Surrogate-model predictions

ordered In0.5Ga0.5As (P-4m2), Vac(As)-mediated F(As) diffusion, ordered zinc-blende, q=+3 by estimated HSE06 → migration barrier 2.26 eV
SnO2 (P42/mnm), Y migration by the vacancy mechanism, rutile, on Sn's site, paired with a vacancy of Sn, charge -5 by ML-r2SCAN → migration barrier 2.82 eV
Si, Cd(i) migration, q=+2 by ML-estimated HSE06 → migration barrier 0.63 eV
AlAs, Vac(As)-mediated Cl(As) diffusion, q=-1 by estimated r2SCAN → migration barrier 2.7 eV
Al2O3 (C2/m), Sn(i) migration, θ-phase, q=+2 by ML-estimated r2SCAN → migration barrier 1.2 eV
Sc2O3 (Ia-3), Pt(i) migration, bixbyite, q=+2 by ML-HSE06 → migration barrier 1.84 eV
Ge, Vac(Ge)-mediated Re(Ge) diffusion, q=+1 by surrogate HSE06 → migration barrier 1.87 eV
BN (P63/mmc), Bi(i) migration, hexagonal, q=+1 by ML-estimated r2SCAN → migration barrier 0.24 eV
InP, Vac(P)-mediated Te(P) diffusion, q=-2 by ML-estimated r2SCAN → migration barrier 2.6 eV
GaP, W(i) migration, q=+1 by ML-estimated r2SCAN → migration barrier 1.13 eV
Al, Vac(Al)-mediated B(Al) diffusion by ML-estimated r2SCAN → migration barrier 1.22 eV
YOF (R-3m), Zr(i) migration, rhombohedral, q=+2 by ML-r2SCAN → migration barrier 1.93 eV